Properties predicted by machine learning (not calculations):

CrCuRuO$_{3}$F$_{3}$ [P-1, #2] by ML-r2SCAN (remark: without LO-TO splitting) -> highest-frequency Γ mode without LO–TO splitting 693 cm⁻¹
Cu$_{2}$HgSiS$_{4}$ [I-42m, #121] by ML-r2SCAN (remark: without LO-TO splitting) -> highest-frequency Γ mode without LO–TO splitting 505 cm⁻¹